Estimates, from a fitted model

For each compound: ML-estimated highest phonon frequency [cm⁻¹]; ML-estimated elastic modulus E [GPa]
Tl₂In₂Cl₆: 250, 20.9
Gd₀.₀₅Mg₂Sn₀.₉₅S₄: 390, 70
platinous bromide: 250, 22.6
Na4CuPb2Br2O4: 690, 40.6
GaZnO₂: 640, 128
Ga₃PbO₃F₇: 750, 124
Hf₁.₁Ti₀.₉O₄: 820, 238
RbAlH₂CO₅: 3000, 63
SbKGe₃O₉: 960, 95
Mg₂V₂Se₇: 360, 47.0
Nd2GeO4(CO3): 1300, 131
TiTe₄S: 310, 40.3
KCo₂Pt₁.₈S₁.₂: 360, 88
BaEr₂Rh₆S₁₃: 390, 117
CdSbSe₃: 230, 39.2
As₀.₀₁P₀.₉₉: 490, 48.9
PrFe₂Al₂C: 580, 188
Li₈Si₃: 470, 62
RbTeCN: 2200, 15.8
Yb₃Al₁₂Ir₄: 380, 180
Cd₂TeCl₂O₃: 630, 42.4
SrBe₂P₂: 560, 129
ScTbSi: 300, 126
CrTeBr: 270, 39.7